Surrogate-model predictions for real and hypothetical materials

1. Nb7Ga4MoC2Se2 [Fddd]: ML-DFT-r2SCAN shear modulus 77 GPa
2. AgGa₁₂Sc₄ [Pmm2]: ML-DFT-r2SCAN shear modulus 45.1 GPa
3. As5Pd15Pb4 [P1]: ML-DFT-r2SCAN shear modulus 25.4 GPa
4. S₂Sr₃Te [Immm]: ML-r2SCAN+rVV10 shear modulus 29.9 GPa
5. Mg2RhIn [P4/mmm]: ML-DFT-r2SCAN shear modulus 31.3 GPa
6. Mg₄NaO₂₄Sn₄U₃Zn₂ [P1]: ML-DFT-r2SCAN shear modulus 57 GPa
7. Ba₃CuPt₈ [R3m]: ML-DFT-r2SCAN shear modulus 45.9 GPa
8. C₁₂H₁₂Cl₂CdN₂S₂ [P1̄]: ML-r2SCAN+rVV10 shear modulus 5.9 GPa
9. Ca₁₃Zn₂ [P1̄]: ML-DFT-r2SCAN shear modulus 9.2 GPa
10. ordered Na₀.₅Li₀.₅Zn₂GaO₄ [P1̄]: ML-DFT-r2SCAN shear modulus 38.7 GPa
11. Hf4NiRh2O3F11 [P-3m1]: ML-r2SCAN+D4 shear modulus 40.7 GPa
12. Ba6Sr2Mn3Mo9O32 [Cm]: ML-r2SCAN+U shear modulus 84 GPa
13. Ce2InTe [P4/mmm]: ML-r2SCAN+rVV10 shear modulus 26.9 GPa
14. C₉H₁₇NO₃ [P1̄]: ML-r2SCAN+D4 shear modulus 5.7 GPa
15. Cs₄Ni₃O₆ [P1]: ML-r2SCAN+U shear modulus 10.4 GPa
16. SiDy4Te3 [Cmmm]: ML-DFT-r2SCAN shear modulus 39.7 GPa
17. BaF₈Nb₂ [R3m]: ML-DFT-r2SCAN shear modulus 19.2 GPa
18. Cs₂Se₃Sn₂ [I2₁3]: ML-r2SCAN+rVV10 shear modulus 5.1 GPa
19. Au₆PdZn₂ [P4₂/mnm]: ML-DFT-r2SCAN shear modulus 25.2 GPa
20. LiNi₄Sr [P6̄m2]: ML-DFT-r2SCAN shear modulus 46.6 GPa
21. Cu3Co3S8 [R-3m]: ML-DFT-r2SCAN shear modulus 42.1 GPa
22. Pt12Ga3P [P4/mmm]: ML-DFT-r2SCAN shear modulus 72 GPa
23. AlHf₂N₄ [Fd3̄m]: ML-DFT-r2SCAN shear modulus 98 GPa
24. Al₂Mg₉Mn [Aea2]: ML-DFT-r2SCAN shear modulus 26.9 GPa